{"compound": "Mn2MoO3(SeO3)", "space_group": "Pbcm", "method": "ML-r²SCAN", "ε_elec from r2SCAN": 4.63}
{"compound": "YMgAgAs2", "space_group": "P3m1", "method": "ML-r²SCAN", "high-frequency dielectric constant": 12.2}
{"compound": "LaCu4NiSbS6", "space_group": "P2_1", "method": "ML-r²SCAN", "high-frequency dielectric constant": 12.0}
{"compound": "Sr3SnOSe4", "space_group": "P3", "method": "ML-HSE06", "high-frequency dielectric constant": 5.01}
{"compound": "Ba2Y2ErNbSeO12", "space_group": "P-1", "method": "ML-HSE06", "high-frequency dielectric constant": 3.79}
{"compound": "InZr3N5", "space_group": "P63mc", "method": "ML-B3LYP", "high-frequency dielectric constant": 7.57}
{"compound": "potassium copper fluoride", "space_group": "I4/mcm", "method": "ML-r2SCAN and HSE06", "high-frequency dielectric constant": 2.33}
{"compound": "BaZn2P2", "space_group": "P21", "method": "ML-PBEsol+U", "high-frequency dielectric constant": 11.3}
{"compound": "Bi3Te2SeO12F3", "space_group": "P312", "method": "ML-r2SCANh", "high-frequency dielectric constant": 3.87}
{"compound": "Er2In5Bi3Te3Se2O30", "space_group": "P312", "method": "ML-HSE06", "high-frequency dielectric constant": 4.19}
{"compound": "Ba2Co3O8", "space_group": "P63mc", "method": "ML-HSE06", "high-frequency dielectric constant": 5.63}
{"compound": "Sr6Hf2Pt7O24", "space_group": "P42mc", "method": "ML-HSE06", "high-frequency dielectric constant": 5.24}
{"compound": "MnThI6", "space_group": "P-31m", "method": "ML-HSE06", "high-frequency dielectric constant": 4.34}
{"compound": "HgInO3", "space_group": "P21/c", "method": "ML-r²SCAN", "ε_elec from r2SCAN": 6.08}
{"compound": "Sr3ZrSe5", "space_group": "Pmma", "method": "ML-HSE06", "high-frequency dielectric constant": 6.12}
{"compound": "K3CuO", "space_group": "Pm-3m", "method": "ML-r²SCAN", "ε_elec from r2SCAN": 4.03}